| compound | symmetry | case | functional | remark | result |
|---|---|---|---|---|---|
| AuLaO₂ | R-3m, no. 166 | - | ML-DFT-HSE06 | - | static k value 12.1 |
| Ti₈Au₃N₆ | R-3m, no. 166 | neutral vacancy on the nitrogen sublattice, nitrogen-rich environment | ML-DFT-r2SCAN | - | defect formation energy 3.24 eV |
| TiZr₃Sr₄O₁₂ | I4mm, no. 107 | diffusion of interstitial strontium, ion charge: 2, path: the easiest | ML-HSE06 on a learned potential's paths | - | migration barrier 0.63 eV |
| Li₆(PO₄)₂·H₂O | C2/c, no. 15 | (20-1) slab, from the bulk band edges | ML-DFT-HSE06 | - | ionisation energy 7.59 eV |
| Ir₄AgS₈ | C2/m, no. 12 | - | ML-r2SCAN+rVV10 | - | predicted electronic band gap 0.00 eV |
| Ag₂Sc₆N₇ | P-1, no. 2 | - | ML-DFT-r2SCAN | - | elastic shear modulus 82 GPa |
| BeHAsO₄·H₂O | P1, no. 1 | - | ML-r2SCAN+rVV10 | - | elastic shear modulus 26.5 GPa |
| VInMg₂N₄ | I-42m, no. 121 | - | ML-r2SCAN+rVV10 | - | hole effective mass 1.44 mₑ |
| CaSbO₃ | R-3, no. 148 | - | ML-DFT-r2SCAN | - | CBM effective mass 0.69 mₑ |
| CaO | Fm-3m, no. 225 | (100) slab | ML-RPBE | - | RPBE-calculated carbon adsorption energy ΔE_C* 4.80 eV |
| Zr₅O₂ | C2/c, no. 15 | (21-1) slab | ML-r2SCAN+rVV10 | - | workfunction 3.38 eV |
| AgK2PSe4 | I-42m | K on Ag's site, in the growth that favours it most | ML-r2SCAN with HSE06 band edges | further charges may be stable | formation energy with the Fermi level at midgap 0.95 eV |
| La₄As₆P₇ | P2₁/c, no. 14 | - | ML-GW (G0W0@HSE06) | - | predicted electronic band gap 0.47 eV |
| crystalline HfZrN₂ on an Al₂O₃ substrate, with 2 O/nm² at the interface | - | - | ML-DFT-r2SCAN | a learned potential made the glass; this method failed a lab check | gate electrode EWF 3.90 eV |
| GeMo₂O₈ | P2₁3, no. 198 | Mo and Ge on each other's sites, charge: 0 | ML-DFT-r2SCAN | - | ΔE for site exchange of a nearby atom pair 2.53 eV |
| Sc₇MnY₈O₂₄ | P-1, no. 2 | - | ML-DFT-HSE06 | - | predicted electronic band gap 3.13 eV |
| BeMgGe₂As₄ | I-4, no. 82 | - | ML-r2SCAN+rVV10 | - | r2SCAN-BTE orientationally averaged lattice thermal conductivity at 300 K in the isotopically pure limit 23.0 W/m·K |
| V₃BiO₉ | P2₁/m, no. 11 | (001) slab, from the bulk band edges | ML-DFT-r2SCAN | - | ionisation energy 7.83 eV |
| tetragonal WSi₂(110)/orthorhombic BaCO₃(101) interface | - | - | ML-r2SCAN+rVV10 with HSE06 band edges | this method failed a lab check | n-SBH 2.37 eV |
| a-Ga₃₃Ge₂₄S₁₁Te₃₂ | - | - | ML-r2SCAN+rVV10 | a learned potential made the glass | Young's modulus 44.7 GPa |
| a-Si₀.₆₇Ta₀.₂₄Sc₀.₀₉OxNy (N/(N+O) = 0.19) | - | - | ML-DFT-r2SCAN | a learned potential made the glass | ΔE_f -2.56 eV/atom |
| SiGe (3.125% Ge)/Si₀.₈₇₅Ge₀.₀₆₂₅Sn₀.₀₆₂₅ heterojunction, (110) orientation, at the in-plane lattice constant of Si | - | - | ML-HSE06+SOC | this method failed a lab check | valence band offset (Si₀.₉₆₈₇₅Ge₀.₀₃₁₂₅ relative to Si₀.₈₇₅Ge₀.₀₆₂₅Sn₀.₀₆₂₅) -0.32 eV |
| Cu₃MnIr₆O₁₈ | P-1, no. 2 | - | ML-DFT-HSE06 | - | predicted electronic band gap 0.04 eV |
| ZrBSi | Pnma | neutral B vacancy, B-rich | ML-DFT-r2SCAN | - | defect formation energy 0.69 eV |
| amorphous SiO2/HfO2 with an oxide layer of 50% Al and 50% V | - | - | ML-DFT-r2SCAN | a learned potential made the glass; this method failed a lab check; the HfO2 is largely crystalline | shift in threshold voltage 0.029 V |
| a-SiO₂-Ta₂O₅-MgO (16.3 mol% Ta₂O₅ and 11.6 mol% MgO, balance SiO₂) | - | - | ML-DFT-r2SCAN | a learned potential made the glass | ΔE_f -2.92 eV/atom |
| Ra12Al14O33 | I-4 | - | ML-DFT-HSE06 | - | heat of formation -2.97 eV/atom |
| interface between Bi(0001) and ZrO2-terminated BaZrO₃(001) (cubic perovskite type) | - | - | ML-r2SCAN+rVV10 with HSE06 band edges | - | n-SBH 2.42 eV |
| interface between Mo(110) and HfSiO₄(101) (zircon type) | - | - | ML-r2SCAN+rVV10 with HSE06 band edges | - | n-SBH 2.97 eV |
| cubic YB₁₂(110)/cubic CsBr(110) interface, lattice match 2 | - | - | ML-r2SCAN+rVV10 with HSE06 band edges | this method failed a lab check | n-SBH 2.52 eV |
| HgSr₂₃Si₈O₄₀ | Pmm2, no. 25 | - | ML-DFT-HSE06 | - | predicted electronic band gap 3.79 eV |
| Ba₀.₅Pb₀.₅Hf₀.₂₅Ti₀.₇₅O₃/CaTiO₃ heterojunction, (001) orientation, at the in-plane lattice constant of GdScO₃ | - | - | an ML model of a dielectric-dependent hybrid+SOC | this method failed a lab check | conduction band offset (CaTiO₃ relative to Ba₀.₅Pb₀.₅Hf₀.₂₅Ti₀.₇₅O₃) 0.36 eV |